α-W (111)/orthorhombic AlInN2 (110) [wurtzite (10-10)] by ML-r2SCAN+rVV10 with HSE06 band edges (remark: this method failed a lab check) -> n-type SBH 0.21 eV